Learned estimates of DFT results for materials that may not exist

With ML-r²SCAN, we obtain for WB2O6 (C2) an elastic constant (C44) of 25 GPa.
Calculations on YCu2Al9 (#141) with ML-r²SCAN yield a highest plasma frequency of 5.0 eV.
With ML-r2SCAN+rVV10, we obtain for Ba(110)/SrF2(111) (remark: this method failed a lab check) a contact angle of 91 degrees.
Calculations on SrPd2ZnAl (#129) with ML-r²SCAN yield an absorption of a small sphere in water (400 to 700 nm) of 30 μm²/μm³.
With ML-r2SCAN+rVV10 shifted to the HSE06 gap, we obtain for PaAs4S10Cl5 (#2) a refractive index at 589 nm of 2.4.
With ML-r²SCAN, we obtain for neutral V_O in Zn35NbO36 (#8) a change of the net moment by a vacancy of 0.00 μB.
With ML-r2SCAN+U, we obtain for CuPSbO6 (#60) (T/K = 300) a median speed (heat carriers) of 2.9 km/s.
With ML-HSE06, we obtain for CaIrF6 (R-3) a reflectance below the gap of 0.041.